Estimated by a model fitted to DFT

| crystal | functional | ideal work of separation [J m⁻²] |
|---|---|---|
| Mo3B2(201) (P4/mbm) grown on CuS2(100) (Pa-3) | ML-r2SCAN+rVV10 | 2.73 |